# Learned estimates of DFT results for materials that may not exist

[ML-r2SCAN+rVV10 with HSE06 band edges] Na2O(111) [Fm-3m] deposited on KErTe2(0001) [R-3m], fit 3 (remark: 4f levels left out): valence-band offset (Na2O minus KErTe2) = -1.09 eV
[ML-r2SCAN+rVV10 with HSE06 band edges] BAs(110) [F-43m] deposited on AlGaAs2(100) [P-4m2] [zincblende (110)]: valence-band offset (BAs minus AlGaAs2) = 0.54 eV
[ML-r2SCAN+rVV10 with HSE06 band edges] Y2O3(110) [Ia-3] deposited on Mg2PN3(100) [Cmc21]: valence-band offset (Y2O3 minus Mg2PN3) = -2.11 eV
[ML-r2SCAN+rVV10 with HSE06 band edges] Pmn21 Cu2HgSiS4(010) on R-3 CaSnO3(0001): valence-band offset (Cu2HgSiS4 minus CaSnO3) = 0.53 eV
[ML-r2SCAN+rVV10 with HSE06 band edges] Pm-3m Rb3AuO(110) on Im-3 IrSb3(110): valence-band offset (Rb3AuO minus IrSb3) = -0.98 eV
[ML-r2SCAN+rVV10 with HSE06 band edges] Sb2Se3(100) [Pnma] deposited on GaSe(0001) [P63/mmc]: valence-band offset (Sb2Se3 minus GaSe) = 0.03 eV
[ML-r2SCAN+rVV10 with HSE06 band edges] P-3m1 La2O3(0001) on R-3m GeSb2Te4(0001): valence-band offset (La2O3 minus GeSb2Te4) = -1.76 eV
[ML-r2SCAN+rVV10 with HSE06 band edges] Ba2NF(10-14) [R-3m] deposited on AlAs(100) [F-43m]: valence-band offset (Ba2NF minus AlAs) = -0.19 eV